Predictions of a model fitted to DFT for possibly hypothetical materials (not calculations):

When the interface between ScRe<sub>2</sub> and BeTe (001) is calculated with ML-r²SCAN, the γ<sub>int</sub> is 0.6 J/m².